Machine-learning estimates:

Q: What does ML-DFT (r2SCAN) give for AuAl4Pt5 (space group P4/mmm)?
A: The bandwidth of hyperbolic dispersion is 0.000 eV.

Task: estimate the ML-DFT (r2SCAN) result for Y3TlGa3Ge2 (space group P-62m, #189).
Answer: bandwidth of hyperbolic dispersion 0.000 eV

Task: estimate the ML-DFT (r2SCAN) result for BaPt2Cu (space group R-3m, #166).
Answer: bandwidth of hyperbolic dispersion 0.157 eV

Q: What does ML-DFT (r2SCAN) give for Mg4Rh5Ir (space group C2/m)?
A: The bandwidth of hyperbolic dispersion is 0.000 eV.

Q: What does ML-r²SCAN+rVV10 give for Chevrel-phase TbMo6S8?
A: The bandwidth of hyperbolic dispersion is 0.001 eV.

Task: estimate the ML-DFT (r2SCAN) result for ordered BaSi2.5Ge1.5 (space group Ibam, #72).
Answer: bandwidth of hyperbolic dispersion 0.143 eV

Task: estimate the ML-DFT (r2SCAN) result for TiIr15 (space group P4bm, #100).
Answer: bandwidth of hyperbolic dispersion 0.000 eV

Task: estimate the ML-DFT (r2SCAN) result for Bi8Ge4As3 (space group C2/m, #12).
Answer: bandwidth of hyperbolic dispersion 0.000 eV

Task: estimate the ML-DFT (r2SCAN) result for Pt3Sn4 (space group C2/m, #12).
Answer: bandwidth of hyperbolic dispersion 0.000 eV

Task: estimate the ML-DFT (r2SCAN) result for Sb2Zr3 (space group P4/m, #83).
Answer: bandwidth of hyperbolic dispersion 0.000 eV

Q: What does ML-DFT (r2SCAN) give for CuGe4 (space group C2/m, #12)?
A: The bandwidth of hyperbolic dispersion is 0.000 eV.

Q: What does ML-DFT (r2SCAN) give for RuAgP (space group P4/nmm)?
A: The bandwidth of hyperbolic dispersion is 0.000 eV.

Q: What does ML-DFT (r2SCAN) give for Ag2Pd4GaSn3 (space group P-4m2, #115)?
A: The bandwidth of hyperbolic dispersion is 0.000 eV.

Task: estimate the ML-DFT (r2SCAN) result for CaHf3Ta2Ti4B4 (space group Cmmm, #65).
Answer: bandwidth of hyperbolic dispersion 0.000 eV

Q: What does ML-DFT (r2SCAN) give for Ca2Al2Ga3 (space group C2/m, #12)?
A: The bandwidth of hyperbolic dispersion is 0.000 eV.

Q: What does ML-DFT (r2SCAN) give for Au6AlSn (space group Amm2, #38)?
A: The bandwidth of hyperbolic dispersion is 0.000 eV.

Task: estimate the ML-DFT (r2SCAN) result for PdMg3Zn (space group P2_1/m, #11).
Answer: bandwidth of hyperbolic dispersion 0.000 eV

Q: What does ML-DFT (r2SCAN) give for Sc5Mg4Al (space group P4/mmm)?
A: The bandwidth of hyperbolic dispersion is 0.000 eV.

Task: estimate the ML-DFT (r2SCAN) result for Y2IrHf (space group P2_1/m, #11).
Answer: bandwidth of hyperbolic dispersion 0.000 eV

Q: What does ML-DFT (r2SCAN) give for Hf3Si2Ni8Pt3W3 (space group R-3m, #166)?
A: The bandwidth of hyperbolic dispersion is 0.000 eV.

Task: estimate the ML-DFT (r2SCAN) result for Ca2Pd5In2 (space group P4/mmm, #123).
Answer: bandwidth of hyperbolic dispersion 0.000 eV

Task: estimate the ML-DFT (r2SCAN) result for Ti6RhAs2 (space group P-62m, #189).
Answer: bandwidth of hyperbolic dispersion 0.000 eV

Q: What does ML-DFT (r2SCAN) give for In5MgAg6 (space group Immm, #71)?
A: The bandwidth of hyperbolic dispersion is 0.000 eV.

Task: estimate the ML-DFT (r2SCAN) result for Cr2Sc3S6 (space group C2/m).
Answer: bandwidth of hyperbolic dispersion 0.001 eV

Task: estimate the ML-DFT (r2SCAN) result for YFe6Ge2 (space group P4/mmm, #123).
Answer: bandwidth of hyperbolic dispersion 0.000 eV

Task: estimate the ML-DFT (r2SCAN) result for Nb5Rh4Ga (space group P4/mmm, #123).
Answer: bandwidth of hyperbolic dispersion 0.000 eV

Task: estimate the ML-DFT (r2SCAN) result for Ca3Pd4Ga2 (space group C2/m).
Answer: bandwidth of hyperbolic dispersion 0.000 eV

Q: What does ML-DFT (r2SCAN) give for TiTaCrPt (space group P4mm)?
A: The bandwidth of hyperbolic dispersion is 0.000 eV.

Q: What does ML-DFT (r2SCAN) give for ScIrIn5 (space group P4/mmm, #123)?
A: The bandwidth of hyperbolic dispersion is 0.000 eV.

Q: What does ML-DFT (r2SCAN) give for Mg3Cu5 (space group Cmmm, #65)?
A: The bandwidth of hyperbolic dispersion is 0.000 eV.

Q: What does ML-r²SCAN+rVV10 give for CaFe (space group R-3m, #166)?
A: The bandwidth of hyperbolic dispersion is 0.001 eV.

Q: What does ML-DFT (r2SCAN) give for Y2Au5Ga2Bi (space group P4/mbm, #127)?
A: The bandwidth of hyperbolic dispersion is 0.000 eV.